- NiIn2CrF8 (P-1): ML-r2SCAN+U shifted to the HSE06 gap E_onset (direct absorption, α = 10/μm) 4.3 eV
- rhombohedral lithium zinc tantalum oxide LiZn3TaO6 (#167): ML-r2SCAN shifted to the HSE06 gap E_onset (direct absorption, α = 10/μm) 5.2 eV
- monoclinic Pb2TiO9As2 (#14): ML-r2SCAN shifted to the HSE06 gap E_onset (direct absorption, α = 10/μm) 4.5 eV
- Li2Fe(CO3)(VO4) (P-1): ML-r2SCAN+U shifted to the HSE06 gap E_onset (direct absorption, α = 10/μm) 4.1 eV
- triclinic Rh8Pt3PdRb2Cs6O24 (#2): ML-r2SCAN shifted to the HSE06 gap E_onset (direct absorption, α = 10/μm) 2.7 eV
- monoclinic calcium yttrium neptunium nitride Ca2Y3NpN6 (#12): ML-r2SCAN shifted to the HSE06 gap E_onset (direct absorption, α = 10/μm) 2.2 eV
- triclinic lithium thorium sulfide Li4ThS4 (#1): ML-r2SCAN shifted to the HSE06 gap E_onset (direct absorption, α = 10/μm) 4.2 eV
- orthorhombic Au2Cs2GeS4 (#70): ML-r2SCAN+rVV10 shifted to the HSE06 gap E_onset (direct absorption, α = 10/μm) 3.7 eV
- monoclinic LiYbP2Pb2S11 (#8): ML-r2SCAN shifted to the HSE06 gap E_onset (direct absorption, α = 10/μm) 2.7 eV
- LiPaPN (P4/nmm): ML-r2SCAN shifted to the HSE06 gap + spin-orbit coupling E_onset (direct absorption, α = 10/μm) 1.4 eV
- Bi14PdBr16 (P-1): ML-r2SCAN shifted to the HSE06 gap + spin-orbit coupling E_onset (direct absorption, α = 10/μm) 1.8 eV
- monoclinic Sr3Te2Cl2 (#12): ML-r2SCAN shifted to the HSE06 gap + spin-orbit coupling E_onset (direct absorption, α = 10/μm) 3.6 eV
- tetragonal Ca6Te3I2F4 (#139): ML-r2SCAN+rVV10 shifted to the HSE06 gap E_onset (direct absorption, α = 10/μm) 3.9 eV
- orthorhombic BiBa4PBr2 (#33): ML-r2SCAN+rVV10 shifted to the HSE06 gap E_onset (direct absorption, α = 10/μm) 2.1 eV
- monoclinic CaSbF5 (#14): ML-r2SCAN shifted to the HSE06 gap E_onset (direct absorption, α = 10/μm) 6.3 eV
- monoclinic Pd2SiO6 (#12): ML-r2SCAN+rVV10 shifted to the HSE06 gap E_onset (direct absorption, α = 10/μm) 3.5 eV